Estimates for ideal, clean interfaces

Fd-3m Ti2C(110) on R-3 ZnSnF6(01-12) by estimated r2SCAN+rVV10 (remark: this method failed a lab check: work of separation) -> work of separation 3.82 J/m²
Fm-3m lanthanum bismuthide (100) grown on I4/mmm potassium uranate (001) by estimated r2SCAN+rVV10 (remark: this method failed a lab check: work of separation) -> work of separation 0.37 J/m²
CuAu(101)/B-terminated CuAl2-type dimolybdenum boride (001) stack by estimated r2SCAN+rVV10 (remark: this method has passed no lab check, and failed one on pairs that react) -> work of separation 3.16 J/m²
Pm-3m HfIr<sub>3</sub>(110) grown on I-42d magnesium germanium arsenide (100) by estimated r2SCAN+rVV10 (remark: this method failed a lab check: work of separation) -> work of separation 3.37 J/m²
Pm-3m TbZn(100) grown on P-3m1 Hf<sub>2</sub>N<sub>2</sub>S(01-11) by estimated r2SCAN+rVV10 (remark: this method failed a lab check: work of separation) -> work of separation 2.27 J/m²
P63/mmc LiO(10-10) on Fm-3m TbN(100) by estimated r2SCAN+rVV10 -> work of separation 2.15 J/m²
R-3m PdCoO<sub>2</sub>(0001) grown on Fd-3m dititanium carbide (111) by estimated r2SCAN+rVV10 -> work of separation 6.69 J/m²
P4<sub>2</sub>/mnm ruthenium dioxide (100) grown on Fm-3m potassium sulfide (110) by estimated r2SCAN+rVV10 (remark: this method failed a lab check: work of separation) -> work of separation 0.92 J/m²